Estimates, from a fitted model

For each compound: ML-estimated band-gap energy [eV]; ML-estimated bulk modulus [GPa]; ML-estimated formation energy [eV atom⁻¹]
Al0.85Ga0.15As0.533Sb0.467 | 1.5 66 -0.41
BaCr2TeO9 | 1.8 45.7 -2.0
EuPSe2.88S0.12 | 2.0 35.3 -1.2
RbZn0.6Cd3.4Ga5S12 | 3.1 39.0 -0.9
Tl0.2InAg0.8Te2O6 | 3.5 51 -1.2
YbCrN3 | 1.0 141 -0.9
NaH3Ir2O6 | 0.67 95 -1.1
Ge0.83TeSn0.17 | 0.59 34.3 -0.23
SbTeCl | 1.4 26.3 -0.45
Cr0.38Re0.62O2 | 0.35 235 -1.9
AlTa4Se8 | 0.19 92 -0.9
KSn2P3 | 1.4 34.7 -0.31
Li3As2Al | 1.9 44.4 -0.78
Ba(SbS)2 | 1.4 33.3 -1.1
Sr2TbGaSe5 | 2.3 46.3 -1.8
Bi5BrGe2MgO12 | 3.3 73 -1.6
NaTbBr4 | 4.9 17.1 -2.0
In0.1Ga0.9P | 2.2 84 -0.50
GaCuSnSe4 | 1.3 40.1 -0.53
Sr2HfS4 | 2.0 67 -2.1
Sn0.5Pt0.5GeO4 | 2.7 220 -1.6
AlKS2 | 4.5 26.9 -1.6
Na3SbS3Se | 2.5 22.3 -0.9
Eu1.6Tb0.4O3 (P-3m1) | 3.8 135 -3.5